ML-DFT-r2SCAN gives amorphous CoTiB (atomic ratio Co:Ti:B = 77:7:16) (remark: a learned potential made the glass) a per-atom formation energy of 0.0 eV/atom.
ML-r2SCAN+rVV10 predicts that the RhSe bilayer (remark: this method failed a lab check) has a separation work of 0.54 J m-2.
ML-r2SCAN+rVV10 with HSE06 band edges predicts that the Nb (110)/WO3 (−101) (monoclinic tungsten trioxide structure) interface has an n-type Schottky barrier height of -0.1 eV.
ML-DFT-r2SCAN predicts that a (0001)-oriented surface of Bi4Al2O9 (bismuth aluminum oxide) (space group P-3c1) has a surface formation energy of 0.2 J m-2.
ML-DFT-r2SCAN gives intermetallic ZrBa (space group Fm-3m) a compression modulus of 24 GPa.
ML-DFT-r2SCAN predicts that Mg14Al2VIn7Sn21Ir29 (space group P1) has a formation energy of -0.4 eV/atom.
ML-DFT-r2SCAN predicts that Cu4Au4Ga (space group I4/mmm) has a predicted band gap Eg of 0.0 eV.
ML-r2SCAN+rVV10 with HSE06 band edges gives the Bi (0001)/Ta3N5 (110) (pseudobrookite structure) interface an n-type Schottky barrier height of 0.5 eV.
ML-r2SCAN+rVV10 gives NaAgAl2Te4 (sodium silver aluminum telluride) (space group Pm) a predicted band gap Eg of 0.5 eV.
ML-r2SCAN+rVV10 gives CFLiN7 (space group P212121) an average electron effective mass of 12 m₀.
ML-DFT-r2SCAN predicts that amorphous HfO2 covered by crystalline PdZn, with 7 O/nm² at the interface (remark: a learned potential made the glass; this method failed a lab check) has an eWF of 5.5 eV.
ML-DFT-r2SCAN predicts that amorphous Si–Al–Sc–O (25.5 at.% Si, 6.3 at.% Al, 3.1 at.% Sc and 65.1 at.% O) (remark: a learned potential made the glass) has a ΔE_form of -3.0 eV/atom.
ML-r2SCAN with HSE06's shift predicts that amorphous Si35La31Ti26Ca8 oxide (remark: a learned potential made the glass; this method failed a lab check) has a predicted optical gap E_opt from Tauc extrapolation of 4.6 eV.
ML-r2SCAN+rVV10 predicts that BiZr2Te4 (space group C2/m) has a Drude plasma energy ħΩ_p of 2.6 eV.
ML-r2SCAN with HSE06 band edges gives an Al-on-Si substitution (AlSi) in Si5O(PO4)6 (space group R-3) (growth conditions most conducive to defect formation) (remark: further charges may be stable) a formation energy with the Fermi level at midgap of -0.6 eV.
ML-DFT-r2SCAN gives the Ti3AlC2/H-terminated diamond (111) interface a specific interface energy γi of -0.2 J m-2.
ML-DFT-r2SCAN predicts that LaCeNiCu2 (space group Amm2) has a formation energy of -0.2 eV/atom.
ML-r2SCAN with hybrid band edges gives amorphous Ho0.8P0.2O1.7 on GaN (remark: a learned potential made the glass; this method failed a lab check; 4f levels left out) an electron tunneling barrier of 2.3 eV.
ML-DFT-HSE06 predicts that a Zn-on-Hf substitution (ZnHf) in ordered Hf0.75Zr0.25O2 (space group P-1) (remark: further charges may be stable) has a (0/-1) thermodynamic transition level above the valence band edge of 0.9 eV.
ML-r2SCAN+rVV10 with HSE06 band edges predicts that a PrB6 (111) contact on MgNb2O6 (100) (remark: this method failed a lab check; 4f levels left out) has an n-type Schottky barrier height of 1.1 eV.
ML-r2SCAN+U gives Tl2UO2Br4 (space group P21) a predicted band gap Eg of 1.9 eV.
ML-DFT-r2SCAN gives LaGaN2 (lanthanum gallium nitride) (space group P3m1) an isotopically pure average lattice thermal conductivity at 300 K (r2SCAN, BTE) of 6 W/m-K.
ML-DFT-HSE06 predicts that a Br-on-Te substitution (BrTe) in ThOTe (space group P4/nmm) (remark: further charges may be stable) has a (0/-1) thermodynamic transition level above the valence band edge of 1.5 eV.
ML-r2SCAN, quasi-harmonic to first order predicts that ordered Mg1.5Hg1.5WSe3S3 (space group R-3) has an αV/3 at 300 K (r2SCAN) of 10 ppm/K.
ML-DFT-HSE06 predicts that amorphous La–Si–O–N (30.3 at.% La, 10.1 at.% Si, 47.7 at.% O and 11.9 at.% N) (remark: a learned potential made the glass) has a predicted energy gap including band tails of 3.9 eV.
ML-DFT-r2SCAN predicts that CoBiTe (cobalt bismuth telluride) (space group Pmn21) (remark: without LO-TO splitting) has an ω_max(Γ) of 226 cm-1.
ML-DFT-r2SCAN predicts that ordered Cd0.5Zn0.5As2 (space group Pc) has a r2SCAN high-frequency relative permittivity of 11.
ML-r2SCAN with HSE06 band edges gives the Re3B/Ga2AsSb (001) interface (remark: this method failed a lab check) an n-type Schottky barrier height of 0.2 eV.
ML-r2SCAN with HSE06 band edges predicts that P on the Sc site (PSc) in Te3Sc2P4 (space group C2/c) (growth conditions most conducive to defect formation) (remark: further charges may be stable) has a formation energy with the Fermi level at midgap of 1.1 eV.
ML-DFT-HSE06 predicts that ordered Zr0.5Ti0.5S3 (space group Pm) has a high-frequency dielectric constant ε∞ of 7.5.
ML-r2SCAN+rVV10 predicts that Ta3SnC2S2 (space group R-3m) has a compression modulus of 115 GPa.
ML-r2SCAN+rVV10 with HSE06 band edges gives P-4m2 Ga2AsP(100) [zincblende (110)] on Cmcm Sr2Ta2O7(010) a valence band offset Ev(film) − Ev(substrate) of 3.8 eV.